Neural-network predictions for possibly hypothetical materials (not calculations).

[ML-r2SCAN+rVV10 with HSE06 band edges] I41/amd YSi2(001) on Fddd SrN6(011) (remark: this method failed a lab check): n-type Schottky barrier = 1.96 eV
[ML-r2SCAN+rVV10 with HSE06 band edges] Ta5B6(010)/rhombohedral Ga2O3(01-12) stack (remark: this method failed a lab check): n-type Schottky barrier = 0.91 eV
[ML-r2SCAN+rVV10 with HSE06 band edges] CaAg(001)/CoF2(101) stack (remark: this method failed a lab check): n-type Schottky barrier = 1.95 eV
[ML-r2SCAN+rVV10 with HSE06 band edges] Sr2Nb5O9(001)/MgSe(100) stack (remark: this method failed a lab check): n-type Schottky barrier = 0.95 eV
[ML-r2SCAN+rVV10 with HSE06 band edges] NbB(010)/CdZnTe2(001) [zincblende (100)] stack (remark: this method failed a lab check): n-type Schottky barrier = 0.58 eV
[ML-r2SCAN+rVV10 with HSE06 band edges] Fm-3m TaC(100) on Pbca ZnSb(001) (remark: this method failed a lab check): n-type Schottky barrier = 0.51 eV
[ML-r2SCAN+rVV10 with HSE06 band edges] Fe(100)/HfS3(001) stack, coincidence cell 2 (remark: this method failed a lab check): n-type Schottky barrier = 0.23 eV
[ML-r2SCAN+rVV10 with HSE06 band edges] PrMg2(100)/SrCl2(110) stack (remark: this method failed a lab check; 4f levels left out): n-type Schottky barrier = 1.38 eV
[ML-r2SCAN+rVV10 with HSE06 band edges] CoSn2(100)/InGaO3(11-20) stack (remark: this method failed a lab check): n-type Schottky barrier = 0.19 eV
[ML-r2SCAN+rVV10 with HSE06 band edges] NiB(110)/YScO3(110) stack (remark: this method failed a lab check): n-type Schottky barrier = 3.12 eV
[ML-r2SCAN+rVV10 with HSE06 band edges] Pm-3m RuAl(110) on R-3m Sb2Te2Se(0001) (remark: this method failed a lab check): n-type Schottky barrier = -0.19 eV
[ML-r2SCAN+rVV10 with HSE06 band edges] P-3m1 Ta2C(0001) on Fm-3m LiH(100) (remark: this method failed a lab check): n-type Schottky barrier = 0.45 eV
[ML-r2SCAN+rVV10 with HSE06 band edges] Cu(100)/Bi4Si3O12(100) stack, coincidence cell 4 (remark: this method failed a lab check): n-type Schottky barrier = 2.10 eV
[ML-r2SCAN+rVV10 with HSE06 band edges] RuO2(101)/V2O5(001) stack (remark: this method failed a lab check): n-type Schottky barrier = 0.29 eV
[ML-r2SCAN+rVV10 with HSE06 band edges] Al(100)/Na3PaF8(001) stack (remark: this method failed a lab check): n-type Schottky barrier = 1.46 eV
[ML-r2SCAN+rVV10 with HSE06 band edges] Zr5Te6(10-10)/Ag2SO4(011) stack (remark: this method failed a lab check): n-type Schottky barrier = 0.61 eV
[ML-r2SCAN+rVV10 with HSE06 band edges] TaAs2(20-1)/InI(001) stack (remark: this method failed a lab check): n-type Schottky barrier = 0.99 eV
[ML-r2SCAN+rVV10 with HSE06 band edges] P6/mmm HfB2(10-11) on Fm-3m BaF2(110) (remark: this method failed a lab check): n-type Schottky barrier = 2.62 eV
[ML-r2SCAN+rVV10 with HSE06 band edges] AuSn(0001)/As2O5(100) stack (remark: this method failed a lab check): n-type Schottky barrier = 0.15 eV
[ML-r2SCAN+rVV10 with HSE06 band edges] WC(10-11)/KYS2(0001) stack (remark: this method failed a lab check): n-type Schottky barrier = 2.90 eV
[ML-r2SCAN+rVV10 with HSE06 band edges] Fm-3m Pt(110) on F-43m BeTe(100), fit 2 (remark: this method failed a lab check): n-type Schottky barrier = 2.05 eV
[ML-r2SCAN+rVV10 with HSE06 band edges] Hf5Al3N(10-10)/CuPN2(101) stack (remark: this method failed a lab check): n-type Schottky barrier = 1.76 eV
[ML-r2SCAN+rVV10 with HSE06 band edges] HfSi(210)/Y2Ge2O7(001) stack (remark: this method failed a lab check): n-type Schottky barrier = 1.14 eV
[ML-r2SCAN+rVV10 with HSE06 band edges] P63/mmc C(0001) on I4/mmm CsAuCl3(112) (remark: this method failed a lab check): n-type Schottky barrier = -0.07 eV
[ML-r2SCAN+rVV10 with HSE06 band edges] Ti(0001)/rhombohedral MoS2(0001) stack (remark: this method failed a lab check): n-type Schottky barrier = 0.67 eV
[ML-r2SCAN+rVV10 with HSE06 band edges] ZrTe2(0001)/CdO(100) stack (remark: this method failed a lab check): n-type Schottky barrier = -0.01 eV
[ML-r2SCAN+rVV10 with HSE06 band edges] TaC(100)/La2O2S(0001) stack (remark: this method failed a lab check): n-type Schottky barrier = 1.09 eV
[ML-r2SCAN+rVV10 with HSE06 band edges] Im-3m Ta(100) on Pnnm CaCl2(010), fit 3 (remark: this method failed a lab check): n-type Schottky barrier = 2.19 eV
[ML-r2SCAN+rVV10 with HSE06 band edges] P6422 TaSi2(0001) on F-43m CuI(110) (remark: this method failed a lab check): n-type Schottky barrier = 1.57 eV
[ML-r2SCAN+rVV10 with HSE06 band edges] I4/mmm HfH2(101) on P-3m1 BaMg2As2(0001) (remark: this method failed a lab check): n-type Schottky barrier = 0.24 eV
[ML-r2SCAN+rVV10 with HSE06 band edges] TaSi2(10-10)/MgO(100) stack, coincidence cell 2 (remark: this method failed a lab check): n-type Schottky barrier = 2.57 eV
[ML-r2SCAN+rVV10 with HSE06 band edges] ErSb(100)/ZrS3(001) stack (remark: this method failed a lab check; 4f levels left out): n-type Schottky barrier = 0.15 eV